# Surrogate-model predictions for known or invented materials

1. Cu₃Br₈ (copper bromide) [P2₁/c], 300 K: ML-r2SCAN+rVV10 lattice thermal conductivity κ_l in the absence of isotopic disorder 0.59 W/m-K
2. Rb₂Te₃ (rubidium telluride) [Pnma], F-on-Te substitution (FTe): ML-r2SCAN+rVV10 with HSE06 band edges (remark: further charges may be stable) trap level E_t − E_v (+/0) 0.44 eV
3. Sr₃AuAl₃Si₂ (strontium gold aluminum silicide) [P6̄2m], (101̄0) face: ML-r2SCAN work function φ 2.29 eV
4. Ti₇FeNi₁₇B₁₆ (titanium iron nickel boride) [Pmmn]: ML-r2SCAN rigidity modulus 149 GPa
5. anti-Ruddlesden–Popper Ca₄Bi₂O(001)/α-GaGeTe(0001) junction, coincidence cell 2: ML-r2SCAN+rVV10 with HSE06 band edges valence band lineup (Ca₄Bi₂O measured from GaGeTe) 0.91 eV
6. Fr2GaF5 [P4/mmm]: ML-HSE06 estimated VBM–CBM gap 7.23 eV
7. Ag₂ZnNiF₆ (silver zinc nickel fluoride) [P2₁/c]: ML-r2SCAN effective mass of holes 10.7 m₀
8. triclinic In₄Sn₃O₁₂(001) covered by cubic ZrC(100): ML-r2SCAN+rVV10 (remark: this method failed a lab check) interface separation energy 1.81 J m-2
9. zinc-blende SnGe, (100) face: ML-RPBE RPBE adsorption energy of N 0.93 eV
10. Hf₁₃Sc₄AgSn₂Ir₂ [I4̄2m]: ML-r2SCAN plasma energy 1.74 eV
11. a-SnGeAsTe (atomic ratio Sn:Ge:As:Te = 13:50:13:24): ML-r2SCAN+rVV10 (remark: a learned potential made the glass) Young's modulus E 44.3 GPa
12. Nd2O2(O2) [C2/m]: ML-r2SCAN electronic contribution to the dielectric constant 4.08